Predictions of a model fitted to DFT for materials that may not exist (not simulated directly):

* Sc<sub>2</sub>FeCBi (P4/mmm, no. 123): ML-DFT-r2SCAN intraband plasma frequency 2.87 eV
* CaAl<sub>2</sub>O<sub>4</sub> (calcium monoaluminate) (Pnma, no. 62), for T = 300 K: ML-DFT-r2SCAN κ<sub>lat</sub> without phonon-isotope scattering 14.7 W/mK
* Ti8C4H (R-3m): ML-DFT-r2SCAN predicted band gap 0.00 eV
* Ba<sub>6</sub>Sc<sub>2</sub>O<sub>10</sub> (I4/m, no. 87), (1 0 1)-oriented surface: ML-DFT-r2SCAN surface formation energy 0.58 J/m2
* ClRh4Al3 (P4/mmm): ML-DFT-r2SCAN E<sub>f</sub> -0.90 eV atom⁻¹
* amorphous Y44Al36La20 oxide: ML-DFT-HSE06 (remark: a learned potential made the glass) predicted gap with tail states 5.10 eV
* Ba<sub>2</sub>V<sub>2</sub>O<sub>7</sub> (barium divanadate) (Imma, no. 74), interstitial Cu atom (Cu<sub>i</sub>): ML-DFT-HSE06 (remark: further charges may be stable) donor level (0/1+) above E<sub>v</sub> 3.04 eV
* Sc2CrW2N7 (P31): ML-DFT-r2SCAN isotope-pure κ<sub>ph</sub> at T = 300 K, averaged over directions (BTE, r2SCAN) 12.1 W/mK
* ordered InAs<sub>0.2</sub>P<sub>0.8</sub> (P2<sub>1</sub>, no. 4), for T = 300 K: ML-r²SCAN+rVV10 κ<sub>lat</sub> without phonon-isotope scattering 36 W/mK
* Y<sub>2</sub>GeO<sub>4</sub>F<sub>2</sub> (Pnma, no. 62), O vacancy (V<sub>O</sub>): ML-DD-RSH-CAM (remark: further charges may be stable) donor level (0/1+) above E<sub>v</sub> 4.45 eV
* monoclinic Ba<sub>2</sub>ZnO<sub>3</sub> (001) on top of tetragonal BaCu<sub>2</sub>O<sub>2</sub> (001): ML-r²SCAN+rVV10 with HSE06 band edges valence-band offset (film minus the substrate) -1.21 eV
* ZrAl<sub>15</sub>Y<sub>16</sub>O<sub>48</sub> (P-1, no. 2), (1 2 2)-oriented surface: ML-DFT-r2SCAN surface formation energy 1.50 J/m2
* AgCa<sub>4</sub>Li<sub>3</sub>P<sub>4</sub> (Pm, no. 6), (0 2 1)-oriented surface, from the bulk band edges: ML-DFT-HSE06 VBM depth below vacuum 3.07 eV
* β-Al1.5In0.5O3/β-Al0.5In0.25Ga1.25O3 on β-Al1.5In0.25Ga0.25O3(010): an ML model of a dielectric-dependent hybrid + SOC (remark: this method failed a lab check) valence-band offset (first layer minus the second layer) -0.33 eV
* amorphous Hf<sub>17.5</sub>Mg<sub>14.6</sub>Ta<sub>5.2</sub>O<sub>62.7</sub>: ML-r²SCAN+rVV10 (remark: a learned potential made the glass) elastic modulus 136 GPa
* NiCuGe<sub>2</sub>O<sub>6</sub> (P-1, no. 2): ML-DFT-r2SCAN elastic shear modulus 54 GPa